Estimates for ideal, clean interfaces

ML-r2SCAN+rVV10 gives ZrTe(10-11) (P-6m2)/Bi2MgO6(100) (P4_2/mnm) (remark: this method failed a lab check: work of separation) a work of separation of 5.9 J/m2. ML-r2SCAN+rVV10 predicts that Re(0001) (P6_3/mmc)/NbGe2(10-11) (P6_222) has a work of separation of 3.8 J/m2. ML-r2SCAN+rVV10 gives BaMoO3(100) (Pm-3m)/MgGeAs2(001) (I-42d) (remark: this method failed a lab check: work of separation) a work of separation of 1.7 J/m2. ML-r2SCAN+rVV10 predicts that Nb2C(201) (Pnma)/Pd(100) (Fm-3m) has a work of separation of 4.5 J/m2. ML-r2SCAN+rVV10 predicts that Ti2AlC(0001) (P6_3/mmc)/Pr2O3(0001) (P-3m1) (remark: this method failed a lab check: work of separation) has a work of separation of 2.3 J/m2. ML-r2SCAN+rVV10 gives BeF2(10-11) (P3_121)/Ba2ZnAs2(010) (Ibam) a work of separation of 0.7 J/m2. ML-r2SCAN+rVV10 predicts that VB2(10-12) (P6/mmm)/Pt2Ge(10-11) (P-62m) has a work of separation of 3.9 J/m2. ML-r2SCAN+rVV10 gives GaSe(0001) (P6_3/mmc)/YCuS2(100) (Pnma) a work of separation of 0.3 J/m2. ML-r2SCAN+rVV10 gives Al(110) (Fm-3m)/AuZn(111) (Pm-3m) a work of separation of 2.4 J/m2. ML-r2SCAN+rVV10 predicts that IrO2(100) (P4_2/mnm)/Ir2Si(100) (Pnma) has a work of separation of 3 J/m2. ML-r2SCAN+rVV10 gives Fd-3m YNi2(100) on P63/mmc Tl(0001) a work of separation of 1.9 J/m2. ML-r2SCAN+rVV10 predicts that Ge(100) (Fd-3m)/RbCaF3(100) (Pm-3m) has a work of separation of 0.4 J/m2. ML-r2SCAN+rVV10 gives Ti(10-10) (P6_3/mmc)/NbN(10-10) (P-6m2) a work of separation of 4.6 J/m2. ML-r2SCAN+rVV10 gives YPtSb(110) (F-43m)/NaErS2(10-14) (R-3m) a work of separation of 0.9 J/m2. ML-r2SCAN+rVV10 predicts that HgCdTe2(001) (P-4m2) [zincblende (100)]/RbF(100) (Fm-3m) has a work of separation of 0.2 J/m2. ML-r2SCAN+rVV10 gives TiB2(0001) (P6/mmm)/Fe(111) (Im-3m) a work of separation of 4.9 J/m2. ML-r2SCAN+rVV10 predicts that GaAs(100) (F-43m)/CsPbCl3(100) (Pm-3m) has a work of separation of 0.7 J/m2. ML-r2SCAN+rVV10 gives HoHg(100) (Pm-3m)/K(100) (Im-3m) a work of separation of 1 J/m2. ML-r2SCAN+rVV10 gives Al(110) (Fm-3m)/La2O3(0001) (P-3m1) (remark: this method failed a lab check: work of separation) a work of separation of 1.1 J/m2. ML-r2SCAN+rVV10 gives ZrB12(111) (Fm-3m)/Tm(0001) (P6_3/mmc) a work of separation of 4.8 J/m2. ML-r2SCAN+rVV10 predicts that V3Sb(111) (Pm-3n)/Zr5Te6(10-10) (P-3m1) has a work of separation of 2.5 J/m2. ML-r2SCAN+rVV10 gives I4/mcm Ni2B(211) on Fm-3m SrO(100) (remark: this method failed a lab check: work of separation) a work of separation of 1.1 J/m2. ML-r2SCAN+rVV10 predicts that Bi(0001) on TiSi2(010) (C54 structure) (remark: this method has passed no lab check, and failed one on pairs that react) has a work of separation of 0.9 J/m2. ML-r2SCAN+rVV10 gives Al3Sc(111) bonded to rutile-type TiO2(101) (remark: this method failed a lab check: a work of adhesion's change between two substrates) a work of separation of 1.7 J/m2.